{"compound": "Bi₂Te₂Se(100) surface", "space_group": "I4/mmm", "method": "ML-DFT (r2SCAN)", "ionisation energy [eV]": 5.1}
{"compound": "Ni₃MoSeN", "space_group": "P-3m1", "method": "ML-DFT (r2SCAN)", "bare plasma frequency ωpl [eV]": 3.1}